Formula & Symmetry & Method & Result \\
\hline
SrPd$_{6}$Si$_{4}$ & P-6m2 & ML-r2SCAN & lowest bulk plasmon energy 16.7 eV \\
Gd$_{2}$AlV$_{2}$Ni$_{31}$ & P-1 & ML-r2SCAN & E 218 GPa \\
Ni(001) in contact with KBr(001) (rock salt structure) & - & ML-r2SCAN+rVV10 & interfacial distance 2.58 Å \\
MgBi$_{2}$Te$_{4}$ & R-3m & ML-r2SCAN and r2SCAN+rVV10 & phonon contribution to the static permittivity 33.2 \\